1. monoclinic Mg₂NiNb₂O₈ [C2/c]: ML-r2SCAN+U, with HSE06's ε∞ ε(0) 15.4
2. Sn6SiO8 [P63mc]: ML-HSE06 hybrid DFT ε(0) 12.1
3. hexagonal Ho₂O₂(SiN₂) [P6₃/mmc]: ML-r2SCAN meta-GGA ε(0) 14.1
4. trigonal BiScSeO₆ [P-31c]: ML-r2SCAN meta-GGA ε(0) 35.5
5. tetragonal BaLaCuO₄ [I4mm]: ML-r2SCAN meta-GGA ε(0) 32.2
6. Ca2NF [Fd-3m]: ML-r2SCAN meta-GGA ε(0) 16.8
7. SrIn2MgF8 [P-1]: ML-r2SCAN and HSE06 ε(0) 11.7
8. orthorhombic Ca₂Nb₂O₇ [Pna2₁]: ML-r2SCAN meta-GGA ε(0) 60.5
9. MgCdIn4S8 [P-4]: ML-r2SCANh ε(0) 8.5
10. monoclinic Sc₂In₂Cu₂TiO₁₀ [P2₁/c]: ML-r2SCAN+U, with HSE06's ε∞ ε(0) 27.0
11. monoclinic Tl₃Ca₂PaS₆ [C2/m]: ML-r2SCAN and r2SCAN+rVV10 ε(0) 19.5
12. tetragonal Mn₂FeF₆ [P4₂/mnm]: ML-r2SCAN+U and HSE06 ε(0) 7.1
13. monoclinic BiFe₃O₆ [Pc]: ML-r2SCAN meta-GGA ε(0) 29.9
14. rhombohedral Sr₃FeRhO₆ [R-3c]: ML-r2SCAN, with HSE06's ε∞ ε(0) 13.9
15. trigonal BiSbTe₃ [P-31m]: ML-r2SCAN+rVV10 ε(0) 97
16. GdIn3Be4O10 [P1]: ML-r2SCAN meta-GGA ε(0) 14.0